Approximate values from a learned model for possibly hypothetical materials (not simulated directly).

According to ML-r²SCAN, La2Pd4Al3 (space group Cmce) has an interband imaginary permittivity ε″ at 5 eV of 8.00.
According to ML-r2SCAN+rVV10, Yb₄YTe₃RhS (space group No. 8) has an interband imaginary permittivity ε″ at 5 eV of 7.88.
According to ML-r2SCAN+rVV10, SrLa₆Zn₁₀Bi₃Pd₁₂ (space group No. 115) has an interband imaginary permittivity ε″ at 5 eV of 6.53.
According to ML-r²SCAN, Ba₂SrRh₁₅Se₆ (space group No. 71) has an interband imaginary permittivity ε″ at 5 eV of 5.64.
At the ML-r²SCAN level, WPdAg₂ (space group No. 99) shows an interband imaginary permittivity ε″ at 5 eV of 7.11.
At the ML-r²SCAN level, LaZrTiFe6Co (space group R3m) shows an interband imaginary permittivity ε″ at 5 eV of 8.18.
According to ML-r²SCAN, W₃ReSi₈ (space group No. 123) has an interband imaginary permittivity ε″ at 5 eV of 22.8.
At the ML-r²SCAN level, Nb₁₂NiSb₃ (space group No. 47) shows an interband imaginary permittivity ε″ at 5 eV of 10.7.
According to ML-r²SCAN, Nb₃Mo₂ (space group No. 139) has an interband imaginary permittivity ε″ at 5 eV of 20.4.
At the ML-r²SCAN level, Ni₈BRh₄C₃ (space group No. 123) shows an interband imaginary permittivity ε″ at 5 eV of 7.94.
At the ML-r²SCAN level, Hf₃Ti₇Ni₃Sb₃ (space group No. 189) shows an interband imaginary permittivity ε″ at 5 eV of 9.4.
At the ML-r²SCAN level, Sc₃Ta₆Mn₅Fe₉Co (space group No. 131) shows an interband imaginary permittivity ε″ at 5 eV of 11.0.